Estimated by a model fitted to DFT

{"compound": "P4/nmm SrHCl(001) on P63/mmc InGaO3(11-20)", "method": "estimated r2SCAN+rVV10", "work of separation (WoS) [J/m2]": 0.81}
{"compound": "LaRh(001) with a Nb2C(201) overlayer", "method": "estimated r2SCAN+rVV10", "work of separation (WoS) [J/m2]": 3.23}